Estimates for ideal, clean interfaces

With surrogate r²SCAN+rVV10, we obtain for the fcc Pd(110)/hexagonal TlInS2(0001) interface (remark: this method failed a lab check: work of separation) a W_sep of 1.36 J m⁻². With surrogate r²SCAN+rVV10, we obtain for the cubic TaN(100)/L12 ScRh3(100) interface a W_sep of 4.19 J m⁻².